{"compound": "AlGaAs2(100) (P-4m2) [zincblende (110)]/strontium titanate (100) (Pm-3m) junction, lattice match 4", "method": "ML-r2SCAN+rVV10 with HSE06 band edges", "valence band step from the substrate to the film [eV]": 2.83}
{"compound": "monolayer GeS on PtTe2", "method": "ML-r2SCAN+rVV10 with HSE06 band edges", "remark": "this method failed a lab check", "ΦBn [eV]": 1.18}
{"compound": "CaMn5Cl12", "space_group": "C2/m", "method": "ML-r2SCAN+U+rVV10", "me* [mₑ]": 3.3}
{"compound": "In0.4375Ga0.5625As/InAs0.1875P0.8125 on InP(001)", "method": "ML-HSE06+SOC", "remark": "this method failed a lab check", "valence band step from the second layer to the first layer [eV]": 0.33}